Estimates, from a fitted model

Columns: ML-estimated Hill shear modulus [GPa]; ML-estimated polycrystalline bulk modulus [GPa]
Sc₂V₅C₃ (R3̄m) 90 170
PB₃ (Imma) 157 150
SiMo₂C (P6₃/mmc) 121 250
Au₃Pt₂ 45.2 210
Dy₂P₃Ru 71 120
NbC₀.₈₆₇₆N₀.₀₉₆₄ 184 290
ScAlRu₄C₄ 100 240
Mg₂Si₀.₉Ge₀.₁ 47.6 55
Hf₀.₉₅Zr₀.₀₅ 54 110
Dy₀.₉La₀.₁Cd₃ 27.8 63
Ti0.04Zr0.96C0.967 167 220
MnNi₂ 78 150
ScTm₂Ge₃ 56 90
Hg0.2Cd0.8S 17.4 59
Ti3Ga0.825N0.275C1.8 134 190
InAl₃P₄ 43.4 80
C2O2NBr 5.00 7.8
Li₄Be₂Ge₃O₁₀ 55 90
CaSi₃O₇ 67 140
V₀.₇Rh₀.₃B₂ 183 250
Cu₂RhF₇ 24.9 55
Cu4WO7 47.5 120
Hf₃AlC 96 140
Ba₀.₉₂Ni₄Sb₈.₄Sn₃.₆ (Im3̄) 43.3 78